Within ML-r²SCAN, Ni6Co3MgLa (space group P4/mmm) is found to have an enthalpy of formation of 0.0 eV per atom.